Learned estimates of DFT results for real and hypothetical materials.

Q: What does ML-r2SCAN give for ZrRu/ZnSe (001)?
A: The interfacial energy is 0.50 J m-2.

Q: What does ML-r2SCAN give for a LuCr electrode on a-ZrO2 (remark: a learned potential made the glass; this method failed a lab check)?
A: The WF_eff is 3.58 eV.

Q: What does ML-r2SCAN give for RhTe2 on AlN(000-1)?
A: The interfacial energy is 1.99 J m-2.

Q: What does ML-r2SCAN+rVV10 give for Bi2TeSeI2 [Pm]?
A: The estimated E_g is 1.55 eV.